{"compound": "BaSrCa2Ni", "space_group": "P4/mmm", "method": "ML-r2SCAN meta-GGA", "reflectivity at the dip wavelength [%]": 48.5}
{"compound": "rhombohedral Cs3K3MgBr8", "space_group": "R-3m", "method": "ML-r²SCAN with spin–orbit coupling", "k-linear conduction-band spin-splitting coefficient [eV Å]": 0.0000}
{"compound": "orthorhombic Y6RhPt5", "space_group": "Immm", "method": "ML-r2SCAN meta-GGA", "reflectance at 650 nm [%]": 57.7}
{"compound": "rhombohedral Ca2FeCu3Zr4", "space_group": "R-3m", "method": "ML-r2SCAN meta-GGA", "T_MF [K]": 226}
{"compound": "Ge7PtAu32Se32", "space_group": "P-6m2", "method": "ML-r2SCAN meta-GGA", "Young's modulus E [GPa]": 29.1}
{"compound": "orthorhombic Be3Tc", "space_group": "Cmmm", "method": "ML-r2SCAN meta-GGA", "cell volume per atom [Å^3/atom]": 9.65}
{"compound": "Pu2TaBr3", "space_group": "C2/m", "method": "ML-r²SCAN+rVV10", "cohesive energy E_c [eV per atom]": 4.60}
{"compound": "orthorhombic BaCd2Sb2", "space_group": "Pnma", "method": "ML-r2SCAN meta-GGA", "vibrational free energy F_vib at T = 100 K [meV per atom]": 5.8}
{"compound": "trigonal ordered Mg0.5Zn0.5S", "space_group": "P3m1", "method": "ML-r2SCAN meta-GGA", "maximum polar LO phonon wavenumber [cm⁻¹]": 414}
{"compound": "KCaPO4", "space_group": "Cmce", "system": "at 300 K", "method": "ML-r2SCAN meta-GGA", "κ_ph [W/m-K]": 2.34}
{"compound": "amorphous tantalum aluminum niobium oxide (Al/(Ta+Al+Nb) = 0.14, Nb/(Ta+Al+Nb) = 0.11)", "method": "ML-r²SCAN+rVV10", "remark": "a learned potential made the glass", "mean cation coordination number": 5.42}
{"compound": "orthorhombic Ba5Mg2In", "space_group": "Pbam", "method": "ML-r2SCAN meta-GGA", "cohesive energy E_c [eV per atom]": 2.14}